Machine-learning estimates, not calculations

Crystal & Method & Work of separation [J/m²] \\
\hline
Pnma Ir2Si(010) on P6/mmm MgB2(0001) & estimated r²SCAN+rVV10 & 4.39 \\
Pm-3m MgAu(111) on P4/mmm TiAl(110) & estimated r²SCAN+rVV10 & 2.44 \\